# Predictions of a model fitted to DFT for possibly hypothetical materials (not simulated directly)

We ran ML-r2SCAN+rVV10 and r2SCAN on Al1 P1 S2 Se2 (C2) and found that its largest effective e31 of a substrate-clamped film is 0.177 C m⁻².
When Co1 Hf2 V1 (P4/mmm) is calculated with ML-r²SCAN, the formation energy E_f calculated with spin–orbit coupling (SOC) is -0.17 eV/atom.
When vanadium replacing Ti in Ge1 O4 Ti1 (Cmmm) is calculated with ML-r2SCAN with HSE06 band edges (remark: further charges may be stable), the donor ionization energy (+1/0) is 1.61 eV.
When Fe1 Ir1 Mg6 (Pmm2) is calculated with ML-r²SCAN, the dip reflectivity R_dip is 56.4 %.
When NiAl(110) on a Mo-terminated Mo3Si(110) (A15 type) substrate is calculated with ML-r2SCAN+rVV10, the interlayer distance at the interface is 1.78 Å.
We ran ML-r²SCAN on Au1 Cu5 (Cm) and found that its dip reflectivity R_dip is 55.5 %.
When Ir2 Ta1 W1 (Pmma) is calculated with ML-r²SCAN, the C_abs/V of a small sphere in water (700–1350 nm) is 5.85 μm²/μm³.
When Ir3 Nb1 Zr2 (P42/mbc) is calculated with ML-r²SCAN, the average volume per atom is 17.1 Å³/atom.